amorphous Ti79Si21 oxide / an ML model of a learned potential / density (d) 3.77 g/cm³
amorphous Ge27Sb11Ga39Te23 / an ML model of a learned potential / density (d) 5.16 g/cm³